crystal & space group & method & mean interband ε″ (800–2500 nm) \\
\hline
Mg$_{5}$Al$_{4}$ & C2/m, No. 12 & ML-r²SCAN & 67.6 \\